A fitted model's guesses for possibly hypothetical materials (not calculations).

1. amorphous Ta55Hf27La18 oxide: ML-r²SCAN+rVV10 (remark: a learned potential made the glass) formation energy -3.37 eV per atom